Estimated by a model fitted to DFT

{"compound": "zinc-blende InP", "space_group": "F-43m", "system": "F_P-Na_i complex", "method": "ML-HSE06", "E_B (neutral) [eV]": 0.54}
{"compound": "corundum (Al2O3)", "system": "In on Al's site next to Ti on Al's site", "method": "ML-HSE06", "complex binding energy with E_F at the valence band's top [eV]": -0.14}
{"compound": "monoclinic HfO2", "system": "Be on Hf's site next to F on O's site", "method": "ML-HSE06", "charge-conserving binding energy for Be_Hf(0) + F_O(+1) → Be_Hf–F_O(+1) [eV]": 0.64}
{"compound": "wurtzite ZnO", "system": "complex of a single Zn interstitial and the Y-on-Zn substitution at nearest-neighbour separation", "method": "surrogate HSE06", "binding energy with the Fermi level at mid-gap [eV]": -0.9}
{"compound": "hexagonal La2O3", "system": "Sc replacing a La atom beside N replacing an O atom", "method": "ML-estimated HSE06", "binding energy (positive if they attract) (N_O(+2) + Sc_La(0) → N_O–Sc_La(+2)) [eV]": 0.75}
{"compound": "2H-WSe2", "space_group": "P63/mmc", "system": "complex of As on the Se site and Sn on the W site", "method": "surrogate HSE06", "binding energy (positive if they attract) (As_Se(-1) + Sn_W(-2) → As_Se–Sn_W(-3)) [eV]": -1.05}
{"compound": "diamond", "system": "extra Cu atom between lattice sites immediately neighbouring Si substituting for C", "method": "ML-estimated HSE06", "energy released by the reaction Si_C(0) + Cu_i(-1) → Si_C–Cu_i(-1) [eV]": 0.58}
{"compound": "antiferrodistortive SrTiO3", "system": "1NN complex of an extra N atom between lattice sites with the La-on-Ti substitution", "method": "ML-predicted HSE06", "binding energy associated with La_Ti(-1) + N_i(+1) → La_Ti–N_i(0) [eV]": 0.23}
{"compound": "β-Si3N4", "space_group": "P63/m", "system": "complex of Ti on the Si site and an Y_Si substitution", "method": "ML-HSE06", "binding energy (positive if they attract) (Fermi level at the conduction band's bottom) [eV]": -0.87}
{"compound": "anatase TiO2", "system": "antimony substituting for titanium paired with zinc substituting for titanium", "method": "estimated HSE06", "binding energy (positive if they attract) (Sb_Ti(+1) + Zn_Ti(0) → Sb_Ti–Zn_Ti(+1)) [eV]": 0.2}
{"compound": "diamond-cubic Ge", "system": "Na interstitial beside interstitial H", "method": "estimated HSE06", "reaction energy gain for H_i(-1) + Na_i(+1) → H_i–Na_i(0) [eV]": 0.84}
{"compound": "wurtzite AlN", "space_group": "P63mc", "system": "extra, interstitial N atom beside As at a N site", "method": "ML-estimated HSE06", "binding energy evaluated at the conduction band's bottom [eV]": 0.45}